Calculated results with some random noise added

The nearest-neighbour pair of substitutional F on the O site and an extra H atom between lattice sites in Si2N2O (space group Cmc21) was studied in approximate HSE06 (remark: the host may rearrange around F_O–H_i(0)), where its 0/-2 level relative to the VBM equals 5.11 eV.